{"formula": "zinc scandium tantalum oxide (Zn₂ScTaO₆)", "sg": "R3", "xc": "ML-r2SCAN+rVV10", "elastic shear modulus [GPa]": 80}
{"formula": "vanadium molybdenum tin carbide (V₂Mo₄Sn₃C₃)", "sg": "C2/c", "xc": "ML-r2SCAN meta-GGA", "ω_p [eV]": 3.7}
{"formula": "hexagonal MoP(10-10)/cubic SiGe(110)", "xc": "ML-r2SCAN+rVV10 with HSE06 band edges", "remark": "this method failed a lab check", "E_c − E_F at the interface [eV]": 0.6}
{"formula": "Ta(110) on TiC(001) (rock salt structure)", "xc": "ML-r2SCAN+rVV10", "remark": "this method failed a lab check", "separation work [J m⁻²]": 4.0}
{"formula": "indium gallium sulfide (In₉Ga₅S₂₁)", "sg": "P4₂/n", "xc": "ML-r2SCAN meta-GGA", "enthalpy of formation [eV/atom]": -0.7}
{"formula": "Ni-Zr-Sn compound Ni₂ZrSn₃", "sg": "C2/m", "case": "(20-1) surface plane", "xc": "an ML model of the study of adsorption in HSE06+D4 (starting from r2SCAN's structures)", "ΔE_ads of S (HSE06-D4) [eV]": -2.0}
{"formula": "cesium cerium thorium telluride (Cs₃Ce₃ThTe₈)", "sg": "R-3m", "case": "phosphorus incorporated on the tellurium sublattice", "xc": "ML-r2SCAN+rVV10 with HSE06 band edges", "remark": "further charges may be stable", "transition level ε(0/−) measured from the VBM [eV]": 0.8}
{"formula": "SrBiO₂Br", "sg": "Cmcm", "case": "fluorine incorporated on the oxygen sublattice, in the growth that favours it most", "xc": "ML-r2SCAN with HSE06 band edges", "remark": "further charges may be stable", "formation energy (E_F = E_g/2) [eV]": 0.6}
{"formula": "Cd2Si2AsP3", "sg": "C2", "case": "Li on Cd's site", "xc": "ML-HSE06 hybrid DFT", "remark": "further charges may be stable", "transition level ε(0/−) measured from the VBM [eV]": 0.0}
{"formula": "tantalum niobium gallium carbide (TaNbGaC)", "sg": "P6₃mc", "xc": "ML-r2SCAN meta-GGA", "ω_p [eV]": 4.8}
{"formula": "lead aluminum telluride (PbAl₂Te₄)", "sg": "P4/nbm", "case": "antimony incorporated on the tellurium sublattice, in the growth that favours it most", "xc": "ML-r2SCAN+rVV10 with HSE06 band edges", "remark": "further charges may be stable", "formation energy (E_F = E_g/2) [eV]": 0.7}
{"formula": "Gd₄I₈ClF₃", "sg": "P2", "xc": "ML-r2SCAN+rVV10", "average electron effective mass [m_0]": 27}